amorphous Si61Li28Sb11 oxide by ML-r2SCAN (remark: a learned potential made the glass) => static dielectric constant ε0 6.0